Approximate values: calculated results with some random noise added.

The approximate r2SCAN prediction for the 3D migration barrier of In migration by the interstitial mechanism in GaSb (F-43m, zinc-blende, charge +1) is 0.83 eV.
The migration barrier height along [1 0 1] for Co interstitial migration in monoclinic ZrO2 (+2 charge state, unpaired electrons: 1) (remark: If the spin changes on the way, to 3 unpaired electrons, the barrier in r2SCAN could be as low as 2.90 eV; If the spin changes on the way, to 3 unpaired electrons, the barrier in HSE06 could be as low as 2.59 eV), according to approximate HSE06, is 3.24 eV.
For Cl migration by the vacancy mechanism in SnO2 (P42/mnm, rutile, on O's site, paired with a vacancy of O, charge +3), approximate r2SCAN gives the highest transition-state energy among solute hops as about 1.26 eV.
Modelling the Σ13(510) boundary of Mo with C segregated to both interstitial position 1 and the compact substitutional site with approximate HSE06 (Ansatz, on a learned potential's structure, coarse mesh), one finds that the mean segregation energy ΔE_seg per point defect is about -2.06 eV.
For the complex binding energy (Fermi level at the conduction band minimum, positive if bound) of Ge on La's site next to Y on La's site in hexagonal La2O3 (P-3m1) (remark: the host may rearrange around Ge_La–Y_La(-3); a level of Y_La(-1) may be missing), approximate HSE06 yields about 0.06 eV.
The approximate HSE06 data give the complex binding energy (neutral defects, positive if bound) for a C-on-Si antisite defect paired with a C-on-Si antisite defect in 3C-SiC (F-43m) as about 0.46 eV.
Turning to the CdSr/a-Al2O3 interface (remark: a learned potential made the glass), the approximate r2SCAN unrelaxed work of separation amounts to 1.36 J/m^2.
Property: change in the band discontinuities ΔEv and ΔEc (In0.25Ga0.75N minus GaN); system: Fe in place of Ga or In at the interface of In0.25Ga0.75N on GaN(0001) (2.85×10¹⁴ per cm²) (remark: a nearly equal site gives another shift); approximate HSE06 value: -0.04 eV.
The approximate r2SCAN number for the 3D migration barrier of O interstitial migration in ZnTe (-2 charge state) is 1.81 eV.
